# A fitted model's guesses for real and hypothetical materials

When Hg1 Na2 Si1 Te4 [I4̄2m, No. 121] is calculated with ML-r²SCAN+rVV10 shifted to the HSE06 gap, the ideal solar cell efficiency for a 0.5 μm thick absorber with direct absorption only is 17.8 %.
When B3 Bi1 O7 Zn1 [Cmme, No. 67] is calculated with ML-r²SCAN+U shifted to the HSE06 gap, the ideal solar cell efficiency for a 0.5 μm thick absorber with direct absorption only is 0.0 %.